Estimates, from a fitted model

# ML-estimated band gap [eV]
V4O3N4, 1.16
Sb2Se0.77S2.23, 1.46
Br2Nd2O11Se, 4.57
Be0.15Mn0.85O, 3.66
RbScN0.6B1.4O5, 4.09
ytterbium vanadium niobium oxide YbV0.6Nb0.4O4, 4.05
Ba4Ga2Pb6O19, 1.94
tantalum bismuth lead oxide Ta2Bi2PbO9, 3.21
vanadium chromium hafnium selenide V0.1632Cr0.0068HfSe2, 0.64
monoclinic Bi2IInSe4 [C2/m, monoclinic], 1.09
K2Cu2BS4, 2.62
sodium cadmium sulfide Na6CdS4, 2.90
sodium silver cobalt oxide Na6.3Ag0.7Co2O6, 1.36
OCuSe2, 1.63
RbSn2BO6, 3.88
barium neodymium gallium telluride Ba2NdGaTe5, 1.11